P63/mmc TaS2(0001) on P63/mmc Ti2GaN(10-10) by ML-r2SCAN+rVV10 (remark: this method failed a lab check) -> work of separation 1.33 J m⁻²
tetragonal PbClF (001)/hexagonal MoSe2 (0001) interface by ML-r2SCAN+rVV10 (remark: this method failed a lab check) -> work of separation 0.26 J m⁻²
cubic LaCd (110)/Ir13O3 (100) [Fd-3m] interface by ML-r2SCAN+rVV10 (remark: this method failed a lab check) -> work of separation 4.27 J m⁻²
trigonal Sm2O2S (0001)/cubic Nb3Pt (111) interface by ML-r2SCAN+rVV10 (remark: this method failed a lab check) -> work of separation 2.26 J m⁻²
anti-ThCr2Si2-type Gd2BiO2 (101)/γ′-Cu3Al (021) interface by ML-r2SCAN+rVV10 (remark: this method failed a lab check) -> work of separation 1.46 J m⁻²
cubic MnS (100)/cubic GaAs (100) interface, coincidence cell 2 by ML-r2SCAN+rVV10 (remark: this method failed a lab check) -> work of separation 0.82 J m⁻²
I4/mcm W5Si3(110) on Fm-3m CdO(100) by ML-r2SCAN+rVV10 (remark: this method failed a lab check) -> work of separation 2.46 J m⁻²
P213 CoSi(111) on Pnma CaH2(001), fit 2 by ML-r2SCAN+rVV10 (remark: this method failed a lab check) -> work of separation 2.03 J m⁻²
body-centered tetragonal In (101)/cubic SrF2 (111) interface, coincidence cell 2 by ML-r2SCAN+rVV10 (remark: this method failed a lab check) -> work of separation 0.32 J m⁻²
TiSi2-type RuAl2 (101)/orthorhombic Ta3N5 (110) interface by ML-r2SCAN+rVV10 (remark: this method failed a lab check) -> work of separation 2.06 J m⁻²
tetragonal InGaSb2 (001) [zincblende (100)]/tetragonal Cu2ZnGeSe4 (101) interface by ML-r2SCAN+rVV10 (remark: this method failed a lab check) -> work of separation 0.76 J m⁻²
orthorhombic Na2S5 (110)/tetragonal Ga2AsP (100) [zincblende (110)] interface by ML-r2SCAN+rVV10 (remark: this method failed a lab check) -> work of separation 0.47 J m⁻²
Pm-3m ScRh3(111) on P4/mmm BaNb4O6(100) by ML-r2SCAN+rVV10 (remark: this method failed a lab check) -> work of separation 3.33 J m⁻²
chalcopyrite MgGeAs2 (110)/orthorhombic BaMgF4 (010) interface by ML-r2SCAN+rVV10 (remark: this method failed a lab check) -> work of separation 0.57 J m⁻²
antifluorite K2S (111)/monoclinic HfS3 (001) interface by ML-r2SCAN+rVV10 (remark: this method failed a lab check) -> work of separation 0.26 J m⁻²
rhombohedral KHoS2 (10-14)/cubic CoAl2O4 (100) interface by ML-r2SCAN+rVV10 (remark: this method failed a lab check) -> work of separation 1.44 J m⁻²